Learned estimates of DFT results for known or invented materials

We ran ML-r²SCAN on triclinic ordered Mg₀.₅Zn₀.₅PSe₃ (space group P1̄) and found that its high-frequency dielectric constant is 6.60.
When a film of AlGaAs₂ (100) (P4̄m2) [zincblende (110)] on Cu₂ZnGeTe₄ (100) (I4̄) is calculated with ML-r2SCAN+rVV10 with HSE06 band edges, the valence-band offset (AlGaAs₂ minus Cu₂ZnGeTe₄) is -0.54 eV.
When monoclinic Sb₂S₃ (space group P2₁/m) is calculated with ML-r2SCAN+D4, the predicted VBM–CBM gap is 0.92 eV.
We ran ML-r2SCAN+rVV10 on CaO (100) (Fm3̄m) on a CaMoO₄ (112) (I4₁/a) substrate (remark: this method failed a lab check) and found that its ideal work of separation (W_sep) is 0.71 J/m².
We ran ML-r²SCAN on orthorhombic In₂SnS₅ (space group Pbam) and found that its static relative permittivity is 14.9.
When monoclinic Ag₃Rh₂Ir₂ (space group C2/m) is calculated with ML-r²SCAN, the formation energy per atom is 0.11 eV atom⁻¹.
When rhombohedral NiTiTeO₆ (space group R3) is calculated with ML-r2SCAN+U, the hole mass is 6.3 m₀.
We ran ML-r²SCAN on largely disordered La on top of ZrO₂ (remark: a learned potential made the glass) and found that its W_sep (unrelaxed) is 4.24 J/m².
When trigonal CaCu₂P₂S₆ (space group P312) is calculated with ML-r²SCAN (remark: without LO-TO splitting), the ω_max(Γ) is 572 cm⁻¹.
When Pt₃Cd on top of Al₂O₃ is calculated with ML-r²SCAN (remark: a learned potential made the glass; this method failed a lab check), the effective metal work function is 4.73 eV.
We ran ML-r2SCAN+rVV10 on CoAl(110) on MoN-ended MoN(11−20) (δ-MoN structure) (remark: this method failed a lab check) and found that its separation work is 3.46 J/m².
We ran ML-r2SCAN with hybrid band edges on amorphous AlPrO3 on 4H-SiC (remark: a learned potential made the glass; this method failed a lab check; 4f levels left out) and found that its conduction-band offset (AlPrO₃ minus 4H-SiC) is 0.72 eV.
When orthorhombic IrPd₃ (space group Pmmn) is calculated with ML-r²SCAN, the bulk modulus B is 221 GPa.
We ran ML-r2SCAN+rVV10 on amorphous 41.5MgO–25.1GeO₂–24SiO₂–9.3B₂O₃ (mol%) (remark: a learned potential made the glass) and found that its Young's modulus is 81 GPa.
We ran ML-r²SCAN on tetragonal NdCoSb₂ (space group P4/nmm) (remark: without LO-TO splitting) and found that its ω_max(Γ) is 209 cm⁻¹.
We ran ML-RPBE on the (001) surface of KNi6Bi (space group P4/nmm) and found that its Ead of S using RPBE is -0.66 eV.